A fitted model's guesses (not calculations).

We ran ML-r2SCAN+U on a (01-18) slab of CaO<sub>2</sub>Ti (space group R-3m) and found that its surface energy is 0.9 J/m2. We ran ML-PBEsol on C<sub>32</sub>Mo<sub>31</sub> (space group Pm-3m) and found that its formation energy is -0.1 eV/atom.